Estimates from a network trained on simulations

Calculations on the TiN(100) [Fm-3m]/RbCl(100) [Fm-3m] interface with ML-r²SCAN+rVV10 with HSE06 band edges (remark: this method failed a lab check) yield an n-type Schottky barrier height of 1.34 eV.
With ML-r²SCAN+rVV10 with HSE06 band edges, we obtain for the MoO₂(101) [P4₂/mnm]/Y₂GeO₅(10-1) [C2/c] interface (remark: this method failed a lab check) an n-type Schottky barrier height of 1.76 eV.